Crystal  Method  Remark  Change in threshold voltage [V]
amorphous SiO2/HfO2 with an oxide layer of 75% Sn and 25% Sr  ML-DFT-r2SCAN  a learned potential made the glass; this method failed a lab check; the HfO2 is largely crystalline  -0.348
amorphous SiO2/HfO2 gate stack with 75% Gd–25% Zr oxide dipole layer  ML-DFT-r2SCAN  a learned potential made the glass; this method failed a lab check; the HfO2 is largely crystalline  -0.352